Machine-learning estimates, not calculations

{"compound": "P4/mmm TiAl(110) on Pnma CaSnO3(100)", "method": "ML-predicted r2SCAN+rVV10", "remark": "this method failed a lab check: work of separation", "work of separation per unit area [J m⁻²]": 3.07}
{"compound": "Pb(001) on Al2O3(100) (β-gallia structure)", "method": "ML-predicted r2SCAN+rVV10", "remark": "this method failed a lab check: a work of adhesion's change between two substrates", "interface separation energy [J m⁻²]": 0.36}
{"compound": "P6/mmm HfB2(0001)/Pm-3m Ba3SnO(100) interface", "method": "ML-predicted r2SCAN+rVV10", "work of separation per unit area [J m⁻²]": 2.17}
{"compound": "Fm-3m La(100)/Fd-3m LaRu2(100) interface", "method": "ML-predicted r2SCAN+rVV10", "work of separation per unit area [J m⁻²]": 2.99}
{"compound": "Pm-3m YbHg(110) on Pnnm CaCl2(110)", "method": "ML-predicted r2SCAN+rVV10", "remark": "this method failed a lab check: work of separation", "work of separation per unit area [J m⁻²]": 0.56}
{"compound": "Pm-3m NdB6(111)/P312 SrGeTeO6(0001) interface", "method": "ML-predicted r2SCAN+rVV10", "remark": "this method failed a lab check: work of separation", "work of separation per unit area [J m⁻²]": 0.9}
{"compound": "P63/mmc Ti2GaC(0001)/Pm-3m Ti3AlN(110) interface", "method": "ML-predicted r2SCAN+rVV10", "work of separation per unit area [J m⁻²]": 3.8}
{"compound": "Co(0001) bonded to NaF(110)", "method": "ML-predicted r2SCAN+rVV10", "remark": "this method failed a lab check: a work of adhesion's change between two substrates", "interface separation energy [J m⁻²]": 0.54}